Formula & Symmetry & Case & Method & ΔE$_{f}$ [eV] \\
\hline
Mo$_{2}$WB$_{2}$ & P4/mbm & neutral missing Mo atom, Mo-rich & ML-r2SCAN & 1.90 \\
NaSnMg$_{4}$Cr$_{4}$Ti$_{5}$O$_{24}$As & I$\bar{4}$c2 & neutral missing O atom, O-rich & ML-r²SCAN+U & 2.96 \\